Rough figures, taken from calculations and perturbed at random

1. 4H-SiC, F_C-V_Si pair: approximate HSE06 CBM-referenced depth of ε(-2/-3) 0.92 eV
2. 2H-WS2, vacant W site: approximate HSE06 (remark: v_W(-3) may not be converged) transition level below conduction band (-2/-3) 0.14 eV
3. diamond cubic Si, complex of S on the Si site and the Si vacancy: approximate HSE06 (remark: at or just beyond a band edge in HSE06) CBM-referenced depth of ε(+2/+1) 1.15 eV
4. monoclinic HfO2, complex of Ba substituting for Hf and substitutional N on the O sublattice: approximate HSE06 (remark: Ba_Hf–N_O(+4) may not be converged; the host may rearrange around Ba_Hf–N_O(+3); the host may rearrange around Ba_Hf–N_O(+4)) energy of the +4/+3 transition below the conduction band bottom 5.8 eV
5. wurtzite ZnO, 1NN complex of the In-on-Zn substitution with N substituting for O: approximate HSE06 distance of the +1/0 level below the conduction band 1.96 eV
6. rutile TiO2, V_Ti vacancy: approximate HSE06 (remark: sensitive to the host's soft mode; the host may rearrange around v_Ti(0)) transition level below conduction band (0/-4) 2.39 eV
7. α-Al2O3, Be substituting for Al: approximate HSE06 transition level below conduction band (0/-1) 6.93 eV
8. wurtzite AlN (P63mc), vacancy left by a missing N atom with one Sc atom in place of a host Al atom as its nearest neighbour: approximate HSE06 charge transition level (-1/-2) below the conduction band minimum 0.5 eV
9. crystalline InGaZnO4, with Ga and Zn ordered in rows, empty Ga lattice site and a single W atom replacing In on neighbouring sites: approximate HSE06 (remark: W_In–v_Ga(0) can rearrange into a lower defect; W_In–v_Ga can rearrange into a lower defect) E_C − ε(0/-1) -0.07 eV
10. bixbyite Y2O3, Hf_Y-N_O pair: approximate HSE06 depth of the 0/-1 level below the CBM -0.55 eV
11. wurtzite GaN, As substituting for N in the first coordination shell of the F_i defect: approximate HSE06 (remark: the host may rearrange around As_N–F_i(+1); As_N–F_i can rearrange into a lower defect; the host may rearrange around As_N–F_i(+3)) transition level below conduction band (+3/+1) 2.72 eV
12. bulk 2H-MoS2, complex of a vacant sulfur site and a H_i interstitial: approximate HSE06 transition level below conduction band (0/-1) 1.07 eV